Surrogate-model predictions

Crystal  Space group  Case  Theory  Remark  Result
α-Al2O3  R-3c  Sc on the Al site adjacent to Cl on the O site  ML-estimated HSE06  shallow levels aren't counted  transition level below conduction band (+2/+1) 7.85 eV
α-quartz GeO2  -  migration of the Co interstitial, q=+1  estimated r2SCAN  -  migration barrier 0.3 eV
rutile TiO2  -  Mo on the Ti site adjacent to Ga on the Ti site  ML-estimated HSE06  shallow levels aren't counted  transition level above valence band (0/-1) 2.96 eV
InGaZnO4  P2/m  Ge on the Zn site adjacent to Al on the In site, ordered mixed crystal  ML-HSE06  -  binding energy (positive if they attract) (Al_In(0) + Ge_Zn(+2) → Al_In–Ge_Zn(+2)) 0.01 eV
CuAu-I ordered InGaAs2  P-4m2  Sn on In's site next to interstitial vanadium (V, which isn't a vacancy), an ordered alloy  ML-predicted HSE06  shallow levels aren't counted  transition level above valence band (+3/+2) 0.02 eV
tetragonal SnO  -  migration of the Cr interstitial, q=+3  ML-predicted HSE06  -  migration barrier 1.01 eV
beta-Si3N4  P63/m  Be on Si's site next to Ga on Si's site  estimated HSE06  -  binding energy (positive if they attract) (Be_Si(0) + Ga_Si(0) → Be_Si–Ga_Si(0)) 0.58 eV
wurtzite AlN  P63mc  In on the Al site adjacent to Cd on the Al site  ML-estimated HSE06  shallow levels aren't counted  transition level above valence band (0/-1) 0.98 eV
HfSiO4  I41/amd  Zr on the Si site adjacent to S on the O site  estimated HSE06  -  binding energy (positive if they attract) (S_O(0) + Zr_Si(-2) → S_O–Zr_Si(-2)) 1.04 eV
monoclinic ZrO2  P21/c  interstitial Ni atom adjacent to an interstitial N atom  ML-predicted HSE06  -  binding energy (positive if they attract) (N_i(-1) + Ni_i(0) → N_i–Ni_i(-1)) 0.87 eV
monoclinic HfO2  P21/c  interstitial Na atom adjacent to Sr on the Hf site  ML-estimated HSE06  -  binding energy (positive if they attract) (Sr_Hf(+1) + Na_i(+1) → Sr_Hf–Na_i(+2)) 0.09 eV
ordered ferroelectric HfZrO4  -  migration of the Fe interstitial, q=+4  ML-predicted r2SCAN  -  migration barrier 2.37 eV
zincite (ZnO)  -  interstitial Zn adjacent to Al on the Zn site  ML-HSE06  shallow levels aren't counted  transition level above valence band (+3/+1) 2.34 eV
diamond cubic Si  -  interstitial Na atom adjacent to a monovacancy  surrogate HSE06  -  binding energy (positive if they attract) (v_Si(-2) + Na_i(+1) → v_Si–Na_i(-1)) 1.32 eV
diamond (C)  -  substitutional Mg atom adjacent to a substitutional Ca atom  ML-estimated HSE06  -  binding energy (positive if they attract) (Ca_C(+1) + Mg_C(0) → Ca_C–Mg_C(+1)) 7.69 eV
W  Im-3m  N migration by the vacancy mechanism, bcc, on W's site, paired with a vacancy of W  ML-predicted r2SCAN  -  migration barrier 1.89 eV
monoclinic Ga2O3  -  Zn on the Ga site adjacent to Mo on the Ga site  ML-estimated HSE06  -  binding energy (positive if they attract) (between neutral defects) 2.68 eV
bixbyite In2O3  Ia-3  Zr on the In site adjacent to Se on the O site  ML-estimated HSE06  -  binding energy (positive if they attract) (Fermi level at mid-gap) -0.17 eV
YOF  R-3m  Hf migration by the interstitial mechanism, rhombohedral, charge +2  ML-predicted HSE06  -  migration barrier 1.95 eV
c-BN  -  Nb on the B site adjacent to Mg on the B site  ML-HSE06  -  binding energy (positive if they attract) (between neutral defects) 4.28 eV
zircon-type ZrSiO4  -  migration of the C interstitial, q=+4  surrogate r2SCAN  -  migration barrier 1.87 eV
zinc-blende GaSb  F-43m  Ge on Ga's site next to a vacancy of Sb  ML-predicted HSE06  shallow levels aren't counted  transition level above valence band (0/-1) 0.62 eV
2H-WSe2  P63/mmc  P on the Se site adjacent to P on the Se site  estimated HSE06  -  binding energy (positive if they attract) (Fermi level at the conduction band's bottom) -0.25 eV
Si2N2O  Cmc21  Y on the Si site adjacent to Se on the N site  ML-predicted HSE06  -  binding energy (positive if they attract) (between neutral defects) 5.23 eV